crystal & space group & system & theory & workfunction [eV] \\
\hline
(11-20) SrSi$_2$Bi$_2$ surface & R-3m & - & ML-DFT (r2SCAN) & 3.75 \\
(110) ScUReB$_3$N$_2$ surface & P4/m & - & ML-DFT (r2SCAN) & 3.18 \\
Ca$_5$Si$_3$ (calcium silicide) & I4/mcm & (310)-oriented surface & ML-DFT-PBEsol & 2.95 \\
(001) intermetallic Cu$_5$Au$_2$Zn surface & I4/mmm & - & ML-DFT (r2SCAN) & 4.57 \\
Zr$_6$Tl$_2$C (zirconium thallium carbide) & Fm-3m & (110)-oriented surface & ML-DFT (r2SCAN) & 3.50 \\
(11-20) Sr$_3$Al$_2$GaCo$_3$Ge$_6$ surface & R-3m & - & ML-DFT (r2SCAN) & 3.76 \\
(100) intermetallic WPd$_8$ surface & I4/mmm & - & ML-DFT (r2SCAN) & 4.63 \\
Y$_2$HfN$_2$ (yttrium hafnium nitride) & Immm & (101)-oriented surface & ML-DFT (r2SCAN) & 2.93 \\
SrRe$_4$Ge$_2$ (strontium rhenium germanide) & Cmmm & (010)-oriented surface & ML-DFT-PBEsol & 1.90 \\
(231) intermetallic PtPd$_4$ surface & I4/m & - & ML-DFT (r2SCAN) & 5.04 \\
(11-20) intermetallic Cr$_3$IrBe$_8$ surface & P3m1 & - & ML-DFT (r2SCAN) & 4.72 \\
(110) intermetallic WNi$_6$Zn surface & P4/mmm & - & ML-DFT (r2SCAN) & 4.55 \\
(103) intermetallic CaNb$_2$Zn$_2$ surface & I4/mmm & - & ML-DFT (r2SCAN) & 3.61 \\
Ni$_{15}$ZnSi$_{24}$ (nickel zinc silicide) & P3m1 & (0001)-oriented surface & ML-DFT (r2SCAN) & 4.75 \\
(100) zirconium monohydride surface & P4$_2$/mmc & - & ML-DFT (r2SCAN) & 3.56 \\
Pd$_3$IrS$_4$ (palladium iridium sulfide) & P-3m1 & (01-13)-oriented surface & ML-DFT (r2SCAN) & 5.34 \\